Machine-learning estimates for real and hypothetical materials (not first-principles results).

monolayer ZrNCl on HfSiS by ML-r2SCAN+rVV10 with HSE06 band edges (remark: this method failed a lab check) => electron barrier 0.3 eV